{"formula": "Cmce Ta3I7(001) on P-4m2 InGaAs2(112) [zincblende (110)]", "xc": "ML-r²SCAN+rVV10 with HSE06 band edges", "hole barrier from Ta3I7 into InGaAs2 [eV]": -0.65}
{"formula": "NaHoS2(10-14) deposited on CuGaSe2(110)", "xc": "ML-r²SCAN+rVV10 with HSE06 band edges", "remark": "4f levels left out", "hole barrier from NaHoS2 into CuGaSe2 [eV]": -1.50}
{"formula": "P4/nmm LaOF(001) on F-43m SiGe(110)", "xc": "ML-r²SCAN+rVV10 with HSE06 band edges", "hole barrier from LaOF into SiGe [eV]": -3.57}
{"formula": "CuGaS2(110) deposited on Ca2GeO4(010)", "xc": "ML-r²SCAN+rVV10 with HSE06 band edges", "hole barrier from CuGaS2 into Ca2GeO4 [eV]": 2.68}